Estimated by a model fitted to DFT

* Pm-3m AuZn(110) on P-3m1 Mg3Sb2(10-11): surrogate r2SCAN+rVV10 (remark: this method failed a lab check: work of separation) interface separation energy 1.2 J/m2
* Pm-3m MgPd(110) on P-3m1 SrMg2As2(10-11): surrogate r2SCAN+rVV10 (remark: this method failed a lab check: work of separation) interface separation energy 1.1 J/m2